Rough figures, taken from calculations and perturbed at random.

Result for a sulfur–silver defect pair (S_O–Ag_Zn) in O1 Zn1, approximate PBE0 level, transition level ε(3+/0) measured from the VBM: about 0.9 eV.
With the approximate r2SCAN+rVV10 functional, the unrelaxed W_sep for monolayer titanium trisulfide on a Ti3C2Cl2 electrode works out to about 0.01 J m-2.
Approximate HSE06 puts the transition level ε(1-/2-) measured down from the CBM for a niobium–nitrogen defect pair (Nb_Zr–N_O) in monoclinic ZrO2 (P21/c, No. 14) at about 0.6 eV.
In this work, the hole barrier from BaTiO3 into BaHf0.25Ge0.75O3 for barium titanate/BaHfxGe1−xO3 (x = 0.25) (substrate: SrTiO3(001)) at the approximate dielectric-dependent hybrid + SOC level is about 0.7 eV.
If approximate HSE06 is used for B on Si's site next to Mg on Si's site in beta-Si3N4 (P63/m) (remark: the host may rearrange around B_Si–Mg_Si(+1)), the resulting binding energy (B_Si[0] + Mg_Si[0] + h⁺ -> (B_Si–Mg_Si)[1+], energy cost of separating the pair) is 0.7 eV.
Approximate r2SCAN puts the metastable transition level ε(1-/2-) measured from the VBM for a vacancy–tantalum defect pair (V_Sn–Ta_Sn) in tetragonal rutile SnO2 (remark: Ta_Sn–v_Sn can rearrange into a lower defect) at 0.70 eV.
Approximate r2SCAN | La on Zr's site next to a vacancy of O in monoclinic ZrO2 (P21/c) | lowest energy found relative to the nearest-neighbour configuration for defects 5.02 Å apart in charge state +1 | 0.8 eV
Using approximate r2SCAN+rVV10 with HSE06 band edges, we find that the electron barrier from MoTe2 into Mo0.25W0.75Te2 for 1L-MoxW1−xTe2 (x = 0.25)/1L-molybdenum ditelluride is about -0.08 eV.
For a vacancy–yttrium defect pair (V_O–Y_Al) in alpha-Al2O3, we find the approximate HSE06 transition level ε(1-/2-) measured down from the CBM to be about 0.09 eV.
The ΔE_seg (bulk Si → interface) that approximate HSE06 assigns to GaP on Si(001) with Tl incorporated on Si sites at the interface (1.69·10¹⁴ at./cm²) is -0.6 eV.
The acceptor ionization energy (0/1-) obtained with approximate HSE06 for a carbon–nitrogen defect pair (C_i–N_Si) in Si is 1.39 eV.
The approximate r2SCAN (VASP, unrelaxed, k points: 4) functional places the n-SBH change for substitutional As on Ge site 1 of plane 3, with 4 Ge nearest neighbors, in sample 2 of an amorphous Ti0.50Ge0.50 contact to Ge at about -0.37 eV.
The approximate HSE06 data give the metastable transition level ε(1-/2-) measured down from the CBM for a copper–lanthanum defect pair (Cu_i–La_Hf) in m-HfO2 as 1.18 eV.
Applied to a hydrogen–hydrogen defect pair (H_i–H_i) in O1 Zn1, approximate HSE06 gives the binding energy (neutral pair from neutral constituents, energy cost of separating the pair) as 0.17 eV.
